# Output of a DFT surrogate for materials that may not exist (not calculations)

formula & symmetry & theory & remark & result \\
\hline
Y4Zr3Ge4 (011) surface & No. 71 & ML-DFT (r2SCAN) & - & surface energy 1.35 J/m2 \\
amorphous Al51Si49 oxynitride with 51% N & - & ML-r2SCAN+rVV10 & a learned potential made the glass & Young's modulus 186 GPa \\